Estimated by a model fitted to DFT

A complex of substitutional strontium on the hafnium sublattice and a chromium interstitial in m-HfO2 was studied in ML-HSE06 (remark: shallow levels aren't counted), where its +1/0 thermodynamic level (from VBM) equals 2.69 eV.